Within ML-HSE06, MnSO3 (R-3) is found to have an electronic permittivity of 3.05.

Within ML-r2SCAN, cubic Ca₂Ta₂O₇ (Fd3̄m) is found to have an electronic permittivity of 4.51.

Within ML-HSE06, monoclinic FeCuSnF₉ (P2₁) is found to have an electronic permittivity of 2.34.

monoclinic Rb₂ErF₅ (Cm) was studied in ML-r2SCAN0, where its electronic permittivity equals 1.96.